BaO6PdSr3 (R-3c); ML-r²SCAN; average electron effective mass: 5.6 m₀
InSiN3 (P-31m); ML-r2SCAN+rVV10; average electron effective mass: 0.34 m₀
B3Ge2Li7O12 (I-4); ML-r²SCAN; average electron effective mass: 0.65 m₀
O3Sb2 (P21/m); ML-r²SCAN; average electron effective mass: 0.80 m₀